Values estimated by a neural network for known or invented materials (not calculations).

SnMgScO4 (Imma, #74) / ML-r²SCAN / elastic shear modulus 55 GPa
ScSiSe3 (R-3, #148), v_{Se} defect / ML-r²SCAN+rVV10 with HSE06 band edges (remark: further charges may be stable) / E(0/+) - E_VBM 0.95 eV
a-ZrO2 covered by Au3Zr / ML-r²SCAN (remark: a learned potential made the glass) / unrelaxed W_sep 2.14 J/m^2
BaLaCoRuO6 (P2_1, #4), neutral v_{Ba} defect, barium-rich environment / ML-r²SCAN / defect formation energy 7.24 eV
Nd6MoO12 (P2_1, #4) / ML-r²SCANh / static εr 21.3
β-Al1.25In0.5Ga0.25O3/β-Al1.5In0.5O3 on β-Ga2O3(010) / an ML model of a dielectric-dependent hybrid + spin-orbit coupling (remark: this method failed a lab check) / valence band lineup (β-Al1.25In0.5Ga0.25O3 measured from β-Al1.5In0.5O3) 0.08 eV
NaCeP2Se6 (P2_1/c, #14) / ML-r²SCAN / elastic shear modulus 12.9 GPa
PrPaC2 (R-3m, #166), (0001) facet / ML-RPBE / adsorption energy of atomic nitrogen at the GGA-RPBE level -1.17 eV
ScAsO4 (I4_1/a, #88), Se_{As} defect / ML-DD-RSH-CAM (remark: further charges may be stable) / E(0/+) - E_VBM 4.96 eV
crystalline MoVN2 on amorphous Al2O3 with 2 O/nm² between them / ML-r²SCAN (remark: a learned potential made the glass) / unrelaxed W_sep 2.39 J/m^2
MoO2F2 (R32) / ML-r²SCAN / hole effective mass mh* 4.7 m_0
Co5Ge7 (I4mm, #107), Ge_{i} migration, path: the easiest / ML-r²SCAN on a learned potential's paths / activation barrier for hopping 0.40 eV